Machine-learning estimates, not calculations

Q: What does ML-predicted HSE06 give for the As_B-Cu_i pair in h-BN (space group P63/mmc)?
A: The binding energy (positive if they attract) (As_B(0) + Cu_i(+1) → As_B–Cu_i(+1)) is 0.97 eV.

Task: estimate the ML-predicted HSE06 result for substitutional S on the Mo sublattice next to interstitial H in 2H-MoS2 (space group P63/mmc) (remark: shallow levels aren't counted).
Answer: CBM-referenced depth of ε(0/-1) 0.73 eV

Task: estimate the ML-estimated HSE06 result for W in place of one Ga atom next to a Zn_Ga substitution in CuAu-I ordered InGaAs2 (space group P-4m2) (an ordered alloy) (remark: shallow levels aren't counted).
Answer: +1/0 level relative to the VBM 0.48 eV

Q: What does estimated HSE06 give for one N atom in an interstitial position and interstitial Li side by side in α-quartz SiO2?
A: The binding energy for all-neutral constituents is 5.43 eV.

Task: estimate the ML-estimated HSE06 result for the nearest-neighbour configuration of a single In atom replacing Ge and a single Sn atom replacing Ge in argutite (GeO2).
Answer: fixed-charge binding energy (q = 0) -0.01 eV

Task: estimate the surrogate HSE06 result for a complex of Ta at a site normally held by W and S at a site normally held by Se at nearest-neighbour separation in bulk 2H-WSe2.
Answer: charge-neutral pair binding energy 0.02 eV

Task: estimate the ML-predicted r2SCAN result for the Ni interstitial in charge state 0 in zinc-blende InP.
Answer: energy barrier for diffusion (excluding formation) 0.74 eV

Q: What does estimated HSE06 give for a vacancy of Si next to interstitial vanadium (V, which isn't a vacancy) in diamond cubic Si (space group Fd-3m) (remark: shallow levels aren't counted)?
A: The (0/1+) charge transition level below the CBM is 0.79 eV.

Task: estimate the ML-predicted HSE06 result for Al on Hf's site next to interstitial N in monoclinic HfO2 (remark: shallow levels aren't counted).
Answer: transition level for +1/0 relative to the VBM 2.59 eV

Q: What does ML-estimated HSE06 give for the S_O-Te_O complex in wurtzite ZnO (remark: shallow levels aren't counted)?
A: The ε(+1/0) referenced to the valence band edge is 0.75 eV.

Task: estimate the ML-estimated HSE06 result for Zr interstitial carrying total charge +4 in LaAlO3 (space group R-3c) (rhombohedral).
Answer: migration barrier 2.84 eV

Q: What does ML-estimated r2SCAN give for interstitial La atoms in charge state +3 in zinc-blende ZnTe?
A: The migration barrier is 1.25 eV.

Q: What does surrogate HSE06 give for the I_O-H_i complex in HfSiO4 (space group I41/amd) (remark: shallow levels aren't counted)?
A: The ε(0/-2) referenced to the valence band edge is 6.25 eV.

Task: estimate the ML-predicted HSE06 result for the nearest-neighbour pair of N at an interstitial site and substitutional C on the N site in wurtzite AlN (space group P63mc) (remark: shallow levels aren't counted).
Answer: transition level below conduction band (+3/+2) 5.14 eV

Task: estimate the estimated HSE06 result for scandium on the gallium site paired with a Si_Ga substitution in monoclinic Ga2O3.
Answer: binding energy (positive if they attract) (between neutral defects) 0.07 eV

Task: estimate the estimated HSE06 result for Ag in place of one Cd atom paired with Na replacing a Cd atom in zinc-blende CdTe.
Answer: binding energy (positive if they attract) (Fermi level at the conduction band's bottom) -0.27 eV

Task: estimate the surrogate HSE06 result for one Li atom in place of a host Ga atom with substitutional Sn on the Ga site as its nearest neighbour in wurtzite GaN.
Answer: pair binding energy (Li_Ga(-2) + Sn_Ga(+1) → Li_Ga–Sn_Ga(-1)) 1.01 eV

Task: estimate the estimated r2SCAN result for W_Ir + V_Ir complex in Ir (space group Fm-3m) (fcc).
Answer: rate-limiting migration barrier 2.55 eV

Task: estimate the ML-predicted r2SCAN result for Hf_int^+2 in Ge (space group Fd-3m) (diamond-cubic).
Answer: activation energy for migration 1.52 eV

Q: What does estimated HSE06 give for an interstitial O atom and substitutional Pt on the Si site side by side in 4H-SiC (space group P63mc) (remark: shallow levels aren't counted)?
A: The thermodynamic -1/-2 level above the valence band is 2.5 eV.

Task: estimate the estimated HSE06 result for an extra, interstitial hydrogen atom paired with an extra, interstitial nitrogen atom in bixbyite In2O3.
Answer: charge-neutral pair binding energy 1.82 eV

Q: What does ML-predicted HSE06 give for Sn substituting for Si adjacent to Y on the Si sublattice in beta-Si3N4 (space group P63/m) (remark: shallow levels aren't counted)?
A: The transition level above valence band (0/-1) is 1.01 eV.

Q: What does ML-predicted r2SCAN give for interstitial oxygen diffusion in C (space group Fd-3m) (diamond-cubic, charge 0)?
A: The kinetic barrier to long-range diffusion is 3.6 eV.

Task: estimate the surrogate HSE06 result for a complex of In substituting for Ga and F occupying one As site at nearest-neighbour separation in ZB GaAs.
Answer: Fermi-level-dependent binding energy at the valence band's top 0.32 eV